CaIn2F8 (Fmm2) / ML-r2SCAN / electron polaron binding energy 203 meV
Zr5FeZn4 (P4/mmm) / ML-r2SCAN / spin polarisation at the Fermi level 7 %
LaMgAg2Al2 (P-3m1) / ML-r2SCAN / C_abs/V of a small sphere in water (400–700 nm) 18 μm²/μm³
Y6ZnSi2S14 (P3) / ML-r2SCAN / in-plane (ab) hole effective mass 2.3 m_0
ZnWTi14 (Cmmm) / ML-r2SCAN / imaginary part of the interband dielectric function at 2 eV 20
PdMnPuO6 (P4_2nm) / ML-r2SCAN+U / in-plane (ab) hole effective mass 3 m_0
Nd12Re5Ru15 (P2_1) / ML-r2SCAN / SOC-corrected formation energy -0.3 eV per atom
PtIr2(NH3)10Cl10 (C2/m) / ML-r2SCAN+rVV10 / estimated lowest direct bandgap including spin-orbit interaction 0.8 eV
Pr4BeGe2O11(011) (P-1) / ML-r2SCAN (remark: 4f levels left out) / estimated surface band gap 4.2 eV
CaAl4Ga2GeO8 (Cmc2_1), V_O / ML-DD-RSH-CAM (remark: further charges may be stable) / Ec − ε(0/1-) 0.5 eV
ScMg2Pd2 (C2/m) / ML-r2SCAN / cohesive energy with SOC 3.7 eV per atom
Sc4Ir3Sn (P-42_1m) / ML-r2SCAN / resistivity × MFP, worst axis 28 ×10⁻¹⁶ Ω m²
Ni2InZr2N5 (R3m) / ML-r2SCAN / spin polarization ratio at the Fermi energy (absolute value) 3 %
Na5Hg2S4F (I4mm) / ML-r2SCAN / band gap pressure coefficient 27 meV/GPa
La2Zn2Al (C2/m) / ML-r2SCAN / root-mean-square Fermi velocity 2.7 ×10⁵ m/s
Pt12AgIn3 (P4/mmm) / ML-r2SCAN / fraction of daylight transmitted by a 10-nm-thick film 17 %